Approximate values from a learned model for materials that may not exist (not calculations)

ML-DFT (r2SCAN) predicts that the (001) surface of Li3SnP2 (Cmce) has an IP of 4.0 eV. ML-DFT (r2SCAN) gives a-W-Zr-O-N (cation ratio W:Zr = 64:36, N/(N+O) = 0.45) (remark: a learned potential made the glass) a static dielectric constant ε_0 of 21. ML-DFT (r2SCAN) predicts that Ba2AgO3F (101) (#129) has an IP of 4.2 eV. ML-r2SCAN+rVV10 gives the Pd(111)/GeO2(100) (rutile type) interface (remark: this method failed a lab check) an ideal work of separation (W_sep) of 0.7 J/m^2. ML-HSE06 + spin-orbit coupling predicts that the interface of Ga0.625Al0.375As with Mg0.9375Hg0.0625S grown on ZnSe(001) (remark: this method failed a lab check) has a band offset VBM(first layer) − VBM(second layer) of 2.1 eV. ML-DFT (r2SCAN) predicts that chromium manganese carbide (Cr2Mn21C6) (#225) has an unscreened plasma frequency of 1.3 eV. ML-DFT (r2SCAN) gives the (10-10) surface of HfMg3 (P63/mmc) a vacuum work function of 3.7 eV. ML-r2SCAN+rVV10 gives potassium protactinium telluride (KPaTe2) (#166) a B_0 of 34 GPa. ML-r2SCAN+U predicts that ordered K1.5Rb1.5FeH6O6 (#4) has an electron effective mass of 28 m0. ML-DFT (r2SCAN) predicts that a dilute Y solute in A15 Nb has a solution energy relative to the elemental solute of 1.3 eV. ML-r2SCAN+D3 gives a-Ga–Si–Se (7 at.% Ga, 32 at.% Si and 61 at.% Se) (remark: a learned potential made the glass) a formation energy E_f of -0.4 eV per atom. ML-DFT (r2SCAN) predicts that a neutral antimony vacancy (VSb) in ScSbO3 (#166) (μ_Sb at the Sb-rich limit) has an E_f of 4.8 eV.